ML estimates for possibly hypothetical materials:

With ML-HSE06, we obtain for the (012) surface of Cs2WS4 (space group Pnma) (from the bulk band edges) an E_vac − E_VBM of 5.87 eV.